Neither calculated nor measured, every value below is a machine-learned model's estimate of what the named method would find. Some random noise has been added.

Density functional theory with estimated r2SCAN+rVV10 puts the relaxed separation energy per unit area for RuAl(110) on Y-ended YB2(11-21) (aluminium diboride structure) with 2.8e14 S atoms per square centimetre where the two meet (remark: this method has passed no lab check, and failed one on pairs that react) at 1.8 J/m2.
Estimated r2SCAN puts the relaxed film-substrate work of separation for the Au(111)/rock salt-type TiN(110) interface after the addition of H at an areal density of 4.6 nm^-2 (remark: not checked against measurements) at 1.5 J/m².
Here the relaxed work of adhesion for the interface between Ca(111) and B-ended W2B(001) (CuAl2 structure) containing an amount of H equivalent to 0.89 ML (remark: not checked against measurements) is given by estimated r2SCAN as about 1.68 J/m².
Result for the CuAu(101)/NaF(001) (rock salt structure) boundary decorated with 0.40 ML of H (remark: not checked against measurements), estimated r2SCAN level, film-substrate work of separation (including relaxation, with the impurity remaining on the surface where it is more stable): about 0.1 J/m².
In estimated r2SCAN+rVV10, the relaxed work of separation associated with anti-CdI2-type Ta2C(01-12) covered first with 13.3 H atoms per square nanometre and then with Pd(111) (remark: this method has passed no lab check, and failed one on pairs that react) is 3.5 J/m².
Here the interfacial work of separation for Y(0001)/Mo-ended CuAl2-type Mo2B(001) with 5.4 atoms/nm² of S between film and substrate (remark: not checked against measurements) is given by estimated r2SCAN as about 2.3 J/m2.
Here the work of separation after relaxation for Fe(110) bonded to Al-ended LiAlO2(101) (γ-LiAlO2 structure) with O at an areal density of 3.6 nm^-2 in between (remark: not checked against measurements) is given by estimated r2SCAN as 1.71 J/m2.
Result for the Cu3Au(111)/MgO(001) (rock salt structure) boundary decorated with 3.0 O atoms per square nanometre (remark: this method failed a lab check: a work of adhesion's change between two substrates), estimated r2SCAN+rVV10 level, relaxed separation work (lower of the values for leaving the impurity on the film or on the substrate): 0.9 J/m².
Note that the estimated r2SCAN+rVV10 relaxed film-substrate work of separation for Sb(0001) on TiO2(110) (rutile structure) with 2.00 ML of Zr where the two meet (remark: this method failed a lab check: a work of adhesion's change between two substrates) is 2.3 J/m².
At the estimated r2SCAN+rVV10 level, the impurity-modified work of separation for Au(001) on rock salt-type TiN(001) with H at a dose of 6.2e14 cm^-2 trapped beneath the film (remark: this method has passed no lab check, and failed one on pairs that react) is about 1.21 J/m2.
Turning to Al-ended γ-LiAlO2-type LiAlO2(101) covered first with P at 1/3 monolayer coverage and then with In(101) (remark: this method failed a lab check: a work of adhesion's change between two substrates), the estimated r2SCAN+rVV10 interfacial work of separation (both surfaces relaxed, impurity retained by the one that binds it more strongly) amounts to 1.2 J/m².
